Rough figures, taken from calculations and perturbed at random

{"compound": "monoclinic HfO2", "space_group": "P21/c", "system": "Al on Hf's site next to Si on Hf's site", "method": "approximate DFT-HSE06", "remark": "some electrons of Al_Hf–Si_Hf(-3) may be the host's own; some electrons of Si_Hf(-2) may be the host's own", "Eb (positive if bound) for (Al_Hf-Si_Hf)³⁻ from Al_Hf⁻ + Si_Hf²⁻ [eV]": 0.31}
{"compound": "alpha-quartz SiO2", "system": "pair made of Mg replacing Si and an interstitial F atom", "method": "approximate DFT-HSE06", "remark": "Mg_Si–F_i can rearrange into a lower defect; F_i can rearrange into a lower defect", "Eb (positive if bound) for (Mg_Si-F_i)²⁻ from Mg_Si⁻ + F_i⁻ [eV]": 0.71}
{"compound": "diamond-cubic Ge", "space_group": "No. 227", "system": "pair made of Ga at a substitutional site and Sb at a substitutional site", "method": "approximate DFT-HSE06", "Eb (positive if bound) for EF at the VBM [eV]": 0.44}
{"compound": "wurtzite GaN", "system": "pair made of S replacing N and Zn replacing Ga", "method": "approximate DFT-HSE06", "Eb (positive if bound) for EF at the VBM [eV]": 0.52}
{"compound": "bixbyite In2O3", "space_group": "Ia-3", "system": "Si on In's site next to W on In's site", "method": "approximate DFT-HSE06", "Eb (positive if bound) for Fermi level at the host's own trapped hole's level [eV]": -0.06}
{"compound": "β-Ga2O3", "space_group": "No. 12", "system": "pair made of Be replacing Ga and Fe replacing Ga", "method": "approximate DFT-HSE06", "Eb (positive if bound) for (Be_Ga-Fe_Ga)⁺ from Be_Ga⁰ + Fe_Ga⁺ [eV]": 0.26}
{"compound": "sapphire (Al2O3)", "system": "pair made of La replacing Al and an Al-site vacancy", "method": "approximate DFT-HSE06", "remark": "La_Al–v_Al(0) can rearrange into a lower defect; the host may rearrange around La_Al–v_Al(0); La_Al–v_Al can rearrange into a lower defect; v_Al can rearrange into a lower defect", "Eb (positive if bound) for (La_Al-V_Al)⁰ from La_Al⁰ + V_Al⁰ [eV]": 2.44}
{"compound": "wurtzite AlN", "system": "pair made of B replacing Al and Zr replacing Al", "method": "approximate DFT-HSE06", "Eb (positive if bound) for (B_Al-Zr_Al)²⁺ from B_Al⁺ + Zr_Al⁺ [eV]": 0.07}
{"compound": "zinc-blende InP", "system": "pair made of Be replacing In and Cd replacing In", "method": "approximate DFT-HSE06", "remark": "the host may rearrange around Be_In–Cd_In(0)", "Eb (positive if bound) for neutral defects [eV]": 0.19}
{"compound": "4H-SiC", "system": "pair made of P replacing Si and interstitial C", "method": "approximate DFT-HSE06", "Eb (positive if bound) for (P_Si-C_i)⁰ from P_Si⁺ + C_i⁻ [eV]": 1.72}
{"compound": "tetragonal SrTiO3", "system": "pair made of an interstitial H atom and an interstitial H atom", "method": "approximate DFT-HSE06", "remark": "sensitive to the host's soft mode; the perfect host can distort, which the reference lacks", "Eb (positive if bound) for EF at midgap [eV]": -0.4}
{"compound": "hexagonal La2O3", "space_group": "P-3m1", "system": "Si on La's site next to interstitial H", "method": "approximate DFT-HSE06", "Eb (positive if bound) for EF at the CBM [eV]": 0.28}